- a-Y-Mg-Zr-O-N (cation ratio Y:Mg:Zr = 76:16:8, N/(N+O) = 0.05): ML-r2SCAN+rVV10 (remark: a learned potential made the glass) density ρ 4.90 g cm⁻³
- Br6K2Ru (space group C2/m, #12), (001) surface plane, from the bulk band edges: ML-r2SCAN+rVV10 ionisation energy 5.89 eV
- RbF(100) (Fm-3m) grown on BaTiO3(100) (P4mm), coincidence cell 2: ML-r2SCAN+rVV10 with HSE06 band edges valence band offset E_v(film) − E_v(substrate) -2.60 eV
- HfN2Sr (space group R-3m, #166): ML-r2SCAN r2SCAN electronic dielectric constant 8.7
- Ag2Cs2P5Rb11 (space group P63/mmc, #194), (10-11) surface plane, from the bulk band edges: ML-HSE06 ionisation energy 2.00 eV
- a-InZnGaWOx (In:Zn:Ga:W = 46:30:13:11): ML-r2SCAN+rVV10 (remark: a learned potential made the glass) Young's modulus E 96 GPa
- YAgGa6 (space group P4/mmm), (112) surface: ML-r2SCAN E_vac − E_F 4.28 eV
- Ge2TiN4 (space group P2/c): ML-r2SCAN estimated electronic band gap 1.23 eV
- Fe2In3 (space group I4/mmm), (001) surface: an ML model of the study of adsorption in HSE06+D4 (starting from r2SCAN's structures) adsorption energy E_ads of OH calculated using HSE06 with the D4 dispersion correction 0.09 eV
- BN (space group P63mc, #186), point defect Ge(N): an ML model of the study of a defect (r2SCAN+rVV10, against HSE06's band edges) (remark: further charges may be stable) ΔH_f of the defect at E_F = E_VBM + E_g/2 in its most favorable growth limit 8.46 eV
- GaAs1−xPx (x = 0.375)–InP1−xSbx (x = 0.5625) heterointerface, (001) orientation, at the in-plane lattice constant of InP: ML-HSE06+SOC (remark: this method failed a lab check) conduction band offset E_c(second layer) − E_c(first layer) -0.01 eV
- Ba2CuNiP2 (space group P-6m2, #187), Cu_P–P_Cu double antisite, charge: 0: ML-r2SCAN total energy change on exchanging the positions of two nearby atoms 1.20 eV
- Ag6BaCu2Si2Zn4 (space group I4/mmm, #139): ML-PBEsol modulus of rigidity 32.9 GPa
- Ag6KRbSc4Te10 (space group Cmcm, #63): ML-HSE06 estimated electronic band gap 1.19 eV
- a-HfTaBSiOx (Hf:Ta:B:Si = 47:26:20:7): ML-r2SCAN+rVV10 (remark: a learned potential made the glass) Young's modulus E 103 GPa
- Mo8P5–AlSb(001) interface: ML-r2SCAN interfacial energy per unit area (γ_int) 1.13 J m-2
- Hf3Cu4Bi2As2 (space group P-4): ML-r2SCAN static dielectric constant 24.3
- Nb3S4 (space group R-3, #148), (0001) surface plane: ML-r2SCAN surface energy σ 0.77 J m-2
- LaAgZn2 (space group F-43m): ML-r2SCAN modulus of rigidity 14.8 GPa
- Bi2TaTi (space group P21/m, #11), (210) surface plane: ML-RPBE adsorption energy of atomic nitrogen at the GGA-RPBE level -1.23 eV
- NbSe2(0001) (P63/mmc)/AlInP2(112) (P-4m2) [zincblende (110)] interface, coincidence cell 3: ML-r2SCAN+rVV10 (remark: this method failed a lab check) W_sep 0.36 J m-2
- LiSiC2 (space group I-4m2): ML-r2SCAN bulk modulus B_0 110 GPa
- BiO6WY (space group P-31c, #163), Bi interstitial migration, ion charge: 3, path: the easiest: ML-r2SCAN on a learned potential's paths migration energy 1.07 eV
- Si1−xGex (x = 0.4375)–InxGa1−xP (x = 0.4375) heterointerface, (001) orientation, at the in-plane lattice constant of Si0.25Ge0.75: ML-HSE06+SOC (remark: this method failed a lab check) valence band offset E_v(first layer) − E_v(second layer) 0.53 eV
- ZnGaON (space group Pca21), N migration by the vacancy mechanism, charge: 1, path: the easiest: ML-r2SCAN on a learned potential's paths migration energy 2.12 eV
- KO6SrWY (space group F-43m, #216): ML-r2SCAN estimated electronic band gap 2.99 eV
- Rh2Si–ZnO(000-1) interface: ML-r2SCAN interfacial energy per unit area (γ_int) 0.89 J m-2
- F2O2Sr2 (space group C2/m, #12), (201) surface plane: ML-r2SCAN+rVV10 surface energy σ 0.59 J m-2
- C3Cr4Ga3Ti2 (space group C2/c, #15): ML-r2SCAN estimated electronic band gap 0.00 eV
- Ir(110)/ML GaS: ML-r2SCAN+rVV10 with HSE06 band edges (remark: this method failed a lab check) Schottky barrier height for electrons 0.93 eV
- Co3CuO7 (space group P-1, #2): ML-r2SCAN estimated electronic band gap 0.00 eV
- Ga2TeS2 (space group I41md), interstitial H, in the growth that favours it most: ML-r2SCAN+rVV10 with HSE06 band edges (remark: further charges may be stable) formation energy for E_F in the middle of the band gap 1.74 eV